ML-r2SCAN+rVV10 predicts that a-Al0.95Si0.05O1.525 (remark: a learned potential made the glass) has a volumetric mass density of 3.14 g/cc.

ML-r2SCAN+rVV10 predicts that amorphous Ge32As6Te38Se24 (remark: a learned potential made the glass) has a volumetric mass density of 4.99 g/cc.